Task: estimate the ML-r2SCAN meta-GGA result for orthorhombic Ca<sub>3</sub>Y<sub>2</sub>Mg<sub>2</sub>Al<sub>15</sub> (#65).
Answer: absorption of a small sphere in water (400 to 700 nm) 11.0 μm²/μm³

Task: estimate the ML-r2SCAN meta-GGA result for tetragonal PdAgZn<sub>14</sub> (#123).
Answer: lowest plasmon 12.0 eV

Task: estimate the ML-r2SCAN+rVV10 result for trigonal Co<sub>3</sub>Bi (#147).
Answer: interband ε2 (1.5 eV) 26.2

Task: estimate the ML-r2SCAN meta-GGA result for rhombohedral Ce<sub>4</sub>Ga<sub>8</sub>FeCo<sub>30</sub> (#160).
Answer: spin polarisation of current 67 %

Q: What does ML-r2SCAN meta-GGA give for tetragonal LaGa<sub>11</sub> (#141)?
A: The states at the Fermi level is 0.379 per eV per atom.

Q: What does ML-r2SCAN meta-GGA give for monoclinic KGdO<sub>2</sub> (#15)?
A: The electron polaron mass is 1.74 m_e.

Q: What does ML-r2SCAN meta-GGA give for tetragonal CaNi<sub>2</sub>SnAs (#107)?
A: The elastic constant (C66) is 22.7 GPa.

Task: estimate the ML-r2SCAN meta-GGA result for BaAg2InSn (Pm).
Answer: elastic constant (C12) 29 GPa

Q: What does ML-r2SCAN meta-GGA give for orthorhombic Mg<sub>2</sub>MnGa<sub>2</sub>Cu<sub>2</sub>Se<sub>7</sub> (#23)?
A: The largest thickness coupling k2 is 0.11 %.

Q: What does ML-r2SCAN+rVV10 give for BaZrBi2 (R-3m)?
A: The interband ε2 (5 eV) is 8.20.

Task: estimate the ML-r2SCAN+U shifted to the HSE06 gap result for monoclinic Ba<sub>2</sub>MnCl<sub>4</sub>F<sub>2</sub> (#12).
Answer: efficiency of an ideal solar cell 0.5 μm thick by direct absorption 0.0 %

Q: What does ML-r2SCAN meta-GGA give for trigonal ScTa<sub>2</sub>O<sub>6</sub> (#150)?
A: The states at Fermi level is 0.327 per eV per atom.